CuZn(110) on ZnF2(110) (rutile structure) by ML-r2SCAN+rVV10 with HSE06 band edges => Ec − EF at the interface 1.3 eV
iridium(111) bonded to α-silicon nitride-structured silicon nitride (0001) by ML-r2SCAN+rVV10 with HSE06 band edges => Ec − EF at the interface 4.4 eV
lithium(110) bonded to aluminum nitride (10−10) by ML-r2SCAN+rVV10 with HSE06 band edges => Ec − EF at the interface 2.5 eV
chromium(110) bonded to beryllium oxide (10−10) by ML-r2SCAN+rVV10 with HSE06 band edges => Ec − EF at the interface 5.0 eV
osmium(0001) bonded to tetragonal zirconia-structured zirconia(101) by ML-r2SCAN+rVV10 with HSE06 band edges => Ec − EF at the interface 2.2 eV
gold(111) bonded to magnesium fluoride (100) by ML-r2SCAN+rVV10 with HSE06 band edges => Ec − EF at the interface 3.2 eV
titanium aluminide (101) bonded to thorium dioxide (110) by ML-r2SCAN+rVV10 with HSE06 band edges => Ec − EF at the interface 2.0 eV
Cr(110) on ZnO(10−10) (wurtzite structure) by ML-r2SCAN+rVV10 with HSE06 band edges => Ec − EF at the interface -0.3 eV
gallium(010) bonded to niobium pentoxide (110) by ML-r2SCAN+rVV10 with HSE06 band edges => Ec − EF at the interface 0.7 eV
rhodium(111) bonded to baddeleyite-structured zirconia(111) by ML-r2SCAN+rVV10 with HSE06 band edges => Ec − EF at the interface 1.9 eV
Cu(001) on Li2O(110) (antifluorite structure) by ML-r2SCAN+rVV10 with HSE06 band edges => Ec − EF at the interface 3.5 eV
thallium(0001) bonded to thorium dioxide (110) by ML-r2SCAN+rVV10 with HSE06 band edges => Ec − EF at the interface 3.0 eV
copper(001) bonded to lanthanum oxychloride (001) by ML-r2SCAN+rVV10 with HSE06 band edges => Ec − EF at the interface 1.6 eV
chromium(110) bonded to scandium disilicate (110) by ML-r2SCAN+rVV10 with HSE06 band edges => Ec − EF at the interface 1.6 eV
platinum(001) bonded to calcium titanate (001) by ML-r2SCAN+rVV10 with HSE06 band edges => Ec − EF at the interface 0.8 eV
palladium(001) bonded to hafnium silicate (100) by ML-r2SCAN+rVV10 with HSE06 band edges => Ec − EF at the interface 3.2 eV
tin(100) bonded to sodium oxide (110) by ML-r2SCAN+rVV10 with HSE06 band edges => Ec − EF at the interface 0.5 eV
titanium nitride (001) bonded to thorium dioxide (110) by ML-r2SCAN+rVV10 with HSE06 band edges => Ec − EF at the interface 2.1 eV
vanadium(110) bonded to Zr-terminated strontium zirconate (010) by ML-r2SCAN+rVV10 with HSE06 band edges => Ec − EF at the interface 1.2 eV
lead(111) bonded to ceria(110) by ML-r2SCAN+rVV10 with HSE06 band edges => Ec − EF at the interface 0.9 eV
chromium(110) bonded to ceria(110) by ML-r2SCAN+rVV10 with HSE06 band edges => Ec − EF at the interface 0.5 eV
Ni(111) on NaF(001) (rock salt structure) by ML-r2SCAN+rVV10 with HSE06 band edges => Ec − EF at the interface 4.0 eV
Cu(001) on Li3PO4(110) (lithiophosphate structure) by ML-r2SCAN+rVV10 with HSE06 band edges => Ec − EF at the interface 4.5 eV
AgMg(110) bonded to magnesium oxide (001) by ML-r2SCAN+rVV10 with HSE06 band edges => Ec − EF at the interface 3.1 eV